C6Br6 (P21/c) by ML-r2SCAN+rVV10 → bulk modulus 13.2 GPa
Ca2GaSbO6 (P1), interstitial Ca by ML-hybrid DFT (HSE06) (remark: further charges may be stable) → transition level above valence band (+1/0) 3.94 eV
La₃Mg₃Al₁₈Ni₂Pd₂ (I4̄) by ML-DFT (r2SCAN) → energy of formation -0.44 eV/atom
In0.25Al0.75As0.6875P0.3125/In0.4375Al0.5625As0.875Sb0.125 on In0.9375Al0.0625P(001) by ML-HSE06 + SOC (remark: this method failed a lab check) → electron barrier from the first layer into the second -0.08 eV